# Predictions of a model fitted to DFT for possibly hypothetical materials (not first-principles results)

In0.8125Ga0.1875As0.0625P0.9375–GaSb0.3125As0.6875 heterointerface, coherently strained to (001)-oriented In0.25Al0.75As by ML-HSE06+SOC (remark: this method failed a lab check) -> CBM of the second layer relative to the first layer 0.08 eV
Ag2MgSiS4 (#121) by ML-HSE06 -> high-frequency dielectric constant ε∞ 5.00
amorphous Ge18In25Te57 by ML-r²SCAN with HSE06's shift (remark: a learned potential made the glass; this method failed a lab check) -> estimated optical band gap (Tauc) 0.64 eV
glassy Se78Sn12Ga10 by ML-r²SCAN+rVV10 (remark: a learned potential made the glass) -> elastic modulus 18.4 GPa
Er4GeC2 (#166) by ML-r²SCAN+D4 (remark: 4f levels left out) -> estimated E_gap 0.00 eV
Sr2Ca6As4H2O (P-1) by ML-r2SCAN -> ΔEf -1.51 eV atom⁻¹
amorphous Ge26Te52Sb22 by ML-r2SCAN (remark: a learned potential made the glass) -> static dielectric constant ε0 40.0
SbB3O6 (#205) by ML-r2SCAN -> CBM effective mass 2.57 m0
amorphous P0.6B0.4O2.1 on GaN by ML-r²SCAN with hybrid band edges (remark: a learned potential made the glass; this method failed a lab check) -> electron barrier height 4.87 eV
CaSn2Br6 (#12) by ML-r²SCAN+rVV10 -> hole effective mass mh* 1.28 m0
BeGd2O4 (Pnma), (031) surface by ML-r2SCAN -> ionization potential (IP) 5.52 eV
glassy SnO2-Nb2O5 (molar ratio 95.8:4.2) by ML-r2SCAN (remark: a learned potential made the glass) -> static dielectric constant ε0 15.2